{"formula": "tetragonal ordered TiGe0.5Si1.5", "sg": "P4mm", "xc": "ML-PBEsol", "resistivity ρ at 300 K [uOhm cm]": 15.0}
{"formula": "trigonal zirconium disulfide (0001) grown on cubic silicon(110)", "xc": "ML-r2SCAN+rVV10 with HSE06 band edges", "valence band discontinuity ΔE_v (positive if higher in ZrS2) [eV]": -0.54}
{"formula": "orthorhombic scandium(III) selenide", "sg": "Fddd", "case": "Sc-site Mg", "xc": "ML-HSE06", "remark": "further charges may be stable", "(0/-1) defect level above the top of the valence band [eV]": 0.00}
{"formula": "triclinic Cu4 Se12 Sn1 Sr3 Y4", "sg": "P-1", "xc": "ML-r2SCAN+rVV10", "shear modulus G [GPa]": 30.4}
{"formula": "MgS2", "sg": "Pnnm", "case": "(100) surface", "xc": "ML-r2SCAN", "surface energy γ [J m-2]": 0.49}
{"formula": "triclinic Ca2 O3 Sr1 (101) surface", "sg": "P-1", "xc": "ML-r2SCAN", "surface energy γ [J m-2]": 0.74}
{"formula": "1L-WSSe (Se side down) supported on ruthenium(10-11)", "xc": "ML-r2SCAN+rVV10", "unrelaxed W_sep [J m-2]": 1.33}
{"formula": "rhombohedral Ir1 K1 O6 Sr3", "sg": "R-3c", "xc": "ML-r2SCAN", "effective mass of holes [m₀]": 4.9}
{"formula": "orthorhombic ordered VIn0.875Ga0.125Se4", "sg": "Aea2", "case": "In-site Mg", "xc": "ML-r2SCAN with HSE06 band edges", "remark": "further charges may be stable", "(0/-1) defect level above the top of the valence band [eV]": 0.35}
{"formula": "monoclinic gallium oxide", "sg": "C2/m", "case": "Ga-site Ti", "xc": "ML-r2SCAN with HSE06 band edges", "remark": "further charges may be stable", "(+1/0) defect level above the top of the valence band [eV]": 3.57}
{"formula": "Gd3Yb5O12", "sg": "Ia-3d", "case": "Gd migration by the interstitial mechanism, charge: 3, path: the easiest", "xc": "ML-HSE06 on a learned potential's paths", "migration energy ΔE_m [eV]": 1.67}
{"formula": "bilayer TaBaTe3", "xc": "ML-r2SCAN+rVV10", "remark": "this method failed a lab check", "energy per unit area required to separate the layers [J m-2]": 0.348}
{"formula": "hexagonal Mg1 Mn3 Ti2 (10-10) surface", "sg": "P6_3/mmc", "xc": "ML-PBEsol", "E_vac − E_F [eV]": 3.81}
{"formula": "bilayer GaTe", "xc": "ML-r2SCAN+rVV10", "remark": "this method failed a lab check", "energy per unit area required to separate the layers [J m-2]": 0.232}
{"formula": "tetragonal Ba1 Bi1 Ca1 La1 O6 (100) surface", "sg": "P4_2/nnm", "case": "from the bulk band edges", "xc": "ML-HSE06", "IP [eV]": 6.71}
{"formula": "CoV2N3", "sg": "R-3m", "xc": "ML-PBEsol", "predicted energy gap [eV]": 0.00}
{"formula": "InP0.4375As0.5625/GaSb0.4375As0.5625 heterojunction, strained to InP (001)", "xc": "ML-HSE06 + spin-orbit coupling", "remark": "this method failed a lab check", "valence band discontinuity ΔE_v (positive if higher in InAs0.5625P0.4375) [eV]": -0.44}
{"formula": "chalcopyrite copper aluminum ditelluride (001) grown on cubic indium arsenide (110)", "xc": "ML-r2SCAN+rVV10 with HSE06 band edges", "valence band discontinuity ΔE_v (positive if higher in CuAlTe2) [eV]": -0.05}
{"formula": "Ru solute in Ta at 600 K", "xc": "ML-r2SCAN", "segregation free energy at grain boundaries (ΔF_seg) [eV]": -0.44}
{"formula": "GaSnO3", "sg": "P-31m", "xc": "ML-r2SCAN+rVV10", "enthalpy of formation [eV/atom]": -1.81}
{"formula": "CsBiSc2O6", "sg": "R-3", "xc": "ML-r2SCAN", "predicted energy gap [eV]": 2.67}
{"formula": "Mg3La/silicon(001) Schottky contact, with interfacial Au", "xc": "ML-r2SCAN with HSE06 band edges", "remark": "this method failed a lab check", "n-SBH [eV]": 0.23}
{"formula": "orthorhombic AlGaN2(010) [wurtzite (10-10)] grown on cubic yttrium nitride (100)", "xc": "ML-r2SCAN+rVV10 with HSE06 band edges", "valence band discontinuity ΔE_v (positive if higher in AlGaN2) [eV]": -1.39}
{"formula": "monoclinic Al1 Pd1 Y2", "sg": "P2_1/m", "xc": "ML-r2SCAN", "shear modulus G [GPa]": 22.7}